- Rb2SrUTe4 in P2/m, #10: ML-HSE06 predicted band gap 1.7 eV
- Sc4Sn5MoO16 in P1, #1: ML-r²SCAN+rVV10 shear modulus 59 GPa
- KCaAg2Te4 in I4mm: ML-r²SCAN+rVV10 plasma frequency 4.3 eV
- bcc molybdenum(110) deposited on defect chalcopyrite zinc indium telluride (100): ML-r²SCAN+rVV10 (remark: this method failed a lab check) work of separation 1.9 J/m²
- AlRhO3 in Cmc2_1, #36: ML-r²SCAN+rVV10 formation energy -2.1 eV per atom
- cubic rubidium chloride (110)/cubic SiC2N4(110) heterointerface, fit 2: ML-r²SCAN+rVV10 with HSE06 band edges valence offset (film less substrate) -0.5 eV
- Hf3GeO8 in I-42m, #121, niobium at the hafnium position (Nb_Hf), in the growth that favours it most: ML-r²SCAN with HSE06 band edges (remark: further charges may be stable) formation energy with Fermi level in mid gap 0.7 eV
- Au2RhSn in P4/mmm, #123: ML-r²SCAN shear modulus 31 GPa
- a-Al2O3 covered by crystalline MoNb: ML-r²SCAN (remark: a learned potential made the glass; this method failed a lab check) effective work function 4.1 eV
- Y2MgGa4Ge3 in I4_1md, #109: ML-r²SCAN shear modulus 15 GPa
- hafnium (Hf) in P6_3/mmc, #194, single bismuth impurity atom: ML-r²SCAN heat of solution from its element -0.2 eV
- bilayer FeMnSe3: ML-r²SCAN+rVV10 (remark: this method failed a lab check) work of separation 0.37 J/m²
- cubic iron(100)/tetragonal potassium tetrafluoroaluminate (102) stack: ML-r²SCAN+rVV10 with HSE06 band edges (remark: this method failed a lab check) electron barrier 2.3 eV
- Ga12SiTc8Ni3 in P4mm, #99, (111) surface plane: ML-r²SCAN work function 4.6 eV
- KPdGaF6 in P-31c, #163: ML-r²SCAN and HSE06 static dielectric constant 5.3
- Nb15TcC16 in I4mm, (103) surface: ML-r²SCAN surface energy 1.8 J/m²